Machine-learning estimates for possibly hypothetical materials (not first-principles results)

Crystal	Functional	Remark	Formation energy [eV/atom]
amorphous Mo76Al16Zr8 oxide	ML-r2SCAN+rVV10	a learned potential made the glass	-2.5
amorphous Sb42Ge41Se17	ML-r2SCAN+rVV10	a learned potential made the glass	0.1
a-HfLuLaOx (Hf:Lu:La = 73:22:5)	ML-r2SCAN+rVV10	a learned potential made the glass	-3.8
amorphous Ti87La13 oxide	ML-r2SCAN+rVV10	a learned potential made the glass	-3.4
a-Zn-Ti-O-N (cation ratio Zn:Ti = 55:45, N/(N+O) = 0.2)	ML-r2SCAN+rVV10	a learned potential made the glass	-2.2
amorphous Sn40Se60	ML-r2SCAN+rVV10	a learned potential made the glass	-0.3
a-Ca–B–H (19 at.% Ca, 60 at.% B and 21 at.% H, mass density 2.542 g cm⁻³)	ML-r2SCAN+rVV10	a learned potential made the glass	-0.1
a-BGeSiOx (B:Ge:Si = 60:32:8)	ML-r2SCAN+rVV10	a learned potential made the glass	-2.3
a-ZnTaWTiOx (Zn:Ta:W:Ti = 37:25:21:17)	ML-r2SCAN+rVV10	a learned potential made the glass	-2.5
amorphous Ta51Hf32Sr17 oxide	ML-r2SCAN+rVV10	a learned potential made the glass	-3.3
amorphous zirconium tellurium oxide (Zr0.66Te0.34O2)	ML-r2SCAN+rVV10	a learned potential made the glass	-2.8
a-Si-Mg-O-N (cation ratio Si:Mg = 81:19, N/(N+O) = 0.56)	ML-r2SCAN+rVV10	a learned potential made the glass	-1.9